Estimates for ideal, clean interfaces

SrRuO3(010) with a VIr3(100) overlayer was studied in ML-estimated r2SCAN+rVV10, where its work of separation equals 5.25 J/m².

tetragonal BaTiO3(100) with a MoSi2(001) overlayer was studied in ML-estimated r2SCAN+rVV10 (remark: this method failed a lab check: work of separation), where its work of separation equals 1.65 J/m².

Within ML-estimated r2SCAN+rVV10, LaN(100) with a VIr3(110) overlayer (remark: this method failed a lab check: work of separation) is found to have a work of separation of 3.32 J/m².

Within ML-estimated r2SCAN+rVV10, AlN(11-20) with a Sb2Te3(0001) overlayer is found to have a work of separation of 0.48 J/m².

KAs(010) with a BaPdS2(010) overlayer was studied in ML-estimated r2SCAN+rVV10, where its work of separation equals 0.42 J/m².

Within ML-estimated r2SCAN+rVV10, Mg2Si(111) with a BiOF(001) overlayer is found to have a work of separation of 1.09 J/m².

Within ML-estimated r2SCAN+rVV10, OsAl2(001) with a HfC(100) overlayer (remark: this method failed a lab check: work of separation) is found to have a work of separation of 4.27 J/m².

Within ML-estimated r2SCAN+rVV10, ThSe2(001) with an Os(10-10) overlayer (remark: this method failed a lab check: work of separation) is found to have a work of separation of 2.4 J/m².

Within ML-estimated r2SCAN+rVV10, LaNbO4(010) with a Mg2NF(101) overlayer is found to have a work of separation of 0.95 J/m².

Pm-3m Ba3SnO(111) on P2/c LuTaO4(010) was studied in ML-estimated r2SCAN+rVV10 (remark: this method failed a lab check: work of separation), where its work of separation equals 1.05 J/m².

I4/m Nb4N5(100) on Pm-3m TmAu(100) was studied in ML-estimated r2SCAN+rVV10, where its work of separation equals 3.27 J/m².

Fm-3m La(111) on Fm-3m LaSb(100) was studied in ML-estimated r2SCAN+rVV10, where its work of separation equals 1.49 J/m².